A fitted model's guesses for known or invented materials (not calculations):

ML-r2SCAN+rVV10 predicts that MAX-phase Ti2AlN(0001) deposited on tetragonal Pd4S(100) (remark: this method failed a lab check) has a separation work of 5.53 J m-2.